{"formula": "non-crystalline Se₄₂Sb₂₉Ge₂₉", "xc": "ML-r2SCAN with HSE06's shift", "remark": "a learned potential made the glass; this method failed a lab check", "estimated Tauc bandgap Eg [eV]": 0.63}
{"formula": "non-crystalline In₂O₃-HfO₂-WO₃ (molar ratio 44.9:30.4:24.6)", "xc": "ML-r2SCAN with HSE06's shift", "remark": "a learned potential made the glass; this method failed a lab check", "estimated Tauc bandgap Eg [eV]": 3.58}
{"formula": "non-crystalline TiO₂-TeO₂ (34 mol% TeO₂, balance TiO₂)", "xc": "ML-r2SCAN with HSE06's shift", "remark": "a learned potential made the glass; this method failed a lab check", "estimated Tauc bandgap Eg [eV]": 3.67}
{"formula": "non-crystalline SnO₂-HfO₂-In₂O₃-ZnO (molar ratio 63.7:19.8:9.9:6.6)", "xc": "ML-r2SCAN with HSE06's shift", "remark": "a learned potential made the glass; this method failed a lab check", "estimated Tauc bandgap Eg [eV]": 2.72}
{"formula": "non-crystalline Ga₂O₃-Nb₂O₅ (molar ratio 91:9)", "xc": "ML-r2SCAN with HSE06's shift", "remark": "a learned potential made the glass; this method failed a lab check", "estimated Tauc bandgap Eg [eV]": 3.85}
{"formula": "non-crystalline Ta₂O₅-HfO₂-SiO₂ (molar ratio 29.9:59.7:10.4)", "xc": "ML-r2SCAN with HSE06's shift", "remark": "a learned potential made the glass; this method failed a lab check", "estimated Tauc bandgap Eg [eV]": 4.89}
{"formula": "non-crystalline Sc₂O₃-doped Y₂O₃ (14 mol% Sc₂O₃)", "xc": "ML-r2SCAN with HSE06's shift", "remark": "a learned potential made the glass; this method failed a lab check", "estimated Tauc bandgap Eg [eV]": 5.25}
{"formula": "non-crystalline SiO₂-La₂O₃-SrO (molar ratio 79.1:7:13.9)", "xc": "ML-r2SCAN with HSE06's shift", "remark": "a learned potential made the glass; this method failed a lab check", "estimated Tauc bandgap Eg [eV]": 6.59}
{"formula": "amorphous Se86La14 oxide", "xc": "ML-r2SCAN with HSE06's shift", "remark": "a learned potential made the glass; this method failed a lab check", "estimated Tauc bandgap Eg [eV]": 4.50}
{"formula": "amorphous Si70P24Ca6 oxide", "xc": "ML-r2SCAN with HSE06's shift", "remark": "a learned potential made the glass; this method failed a lab check", "estimated Tauc bandgap Eg [eV]": 7.54}
{"formula": "non-crystalline Te₇₀Ge₁₉Sb₁₁", "xc": "ML-r2SCAN with HSE06's shift", "remark": "a learned potential made the glass; this method failed a lab check", "estimated Tauc bandgap Eg [eV]": 0.55}
{"formula": "non-crystalline Bi₂O₃-SiO₂-TiO₂ (molar ratio 29:45.2:25.8)", "xc": "ML-r2SCAN with HSE06's shift", "remark": "a learned potential made the glass; this method failed a lab check", "estimated Tauc bandgap Eg [eV]": 3.95}
{"formula": "non-crystalline S₅₈Se₃₉Te₃", "xc": "ML-r2SCAN with HSE06's shift", "remark": "a learned potential made the glass; this method failed a lab check", "estimated Tauc bandgap Eg [eV]": 1.80}
{"formula": "non-crystalline Te₅₂Ag₄₁Se₇", "xc": "ML-r2SCAN with HSE06's shift", "remark": "a learned potential made the glass; this method failed a lab check", "estimated Tauc bandgap Eg [eV]": 0.57}
{"formula": "non-crystalline B₀.₅₄Ti₀.₄₆O₁.₅₈N₀.₁", "xc": "ML-r2SCAN with HSE06's shift", "remark": "a learned potential made the glass; this method failed a lab check", "estimated Tauc bandgap Eg [eV]": 4.02}
{"formula": "non-crystalline Ta₂O₅-HfO₂ (molar ratio 36.1:63.9)", "xc": "ML-r2SCAN with HSE06's shift", "remark": "a learned potential made the glass; this method failed a lab check", "estimated Tauc bandgap Eg [eV]": 4.81}
{"formula": "non-crystalline Ga₂O₃-Al₂O₃-WO₃ (molar ratio 35:31.7:33.3)", "xc": "ML-r2SCAN with HSE06's shift", "remark": "a learned potential made the glass; this method failed a lab check", "estimated Tauc bandgap Eg [eV]": 4.36}
{"formula": "non-crystalline Se₆₀Zn₃₅As₅", "xc": "ML-r2SCAN with HSE06's shift", "remark": "a learned potential made the glass; this method failed a lab check", "estimated Tauc bandgap Eg [eV]": 1.78}
{"formula": "non-crystalline Zr₀.₇₇Ba₀.₂₃O₁.₄₅N₀.₂₂", "xc": "ML-r2SCAN with HSE06's shift", "remark": "a learned potential made the glass; this method failed a lab check", "estimated Tauc bandgap Eg [eV]": 3.91}
{"formula": "non-crystalline B₂O₃-SiO₂-K₂O (molar ratio 29.8:58.2:12.1)", "xc": "ML-r2SCAN with HSE06's shift", "remark": "a learned potential made the glass; this method failed a lab check", "estimated Tauc bandgap Eg [eV]": 7.16}
{"formula": "non-crystalline Si₀.₈₆Y₀.₁₄O₁.₀₃N₀.₆", "xc": "ML-r2SCAN with HSE06's shift", "remark": "a learned potential made the glass; this method failed a lab check", "estimated Tauc bandgap Eg [eV]": 5.02}
{"formula": "non-crystalline HfO₂-La₂O₃-Al₂O₃-SiO₂ (molar ratio 65.4:17:8.8:8.8)", "xc": "ML-r2SCAN with HSE06's shift", "remark": "a learned potential made the glass; this method failed a lab check", "estimated Tauc bandgap Eg [eV]": 5.65}
{"formula": "non-crystalline Si₀.₅Hf₀.₅O₀.₈N₀.₈", "xc": "ML-r2SCAN with HSE06's shift", "remark": "a learned potential made the glass; this method failed a lab check", "estimated Tauc bandgap Eg [eV]": 3.85}
{"formula": "non-crystalline Te₇₄Se₁₇As₉", "xc": "ML-r2SCAN with HSE06's shift", "remark": "a learned potential made the glass; this method failed a lab check", "estimated Tauc bandgap Eg [eV]": 0.58}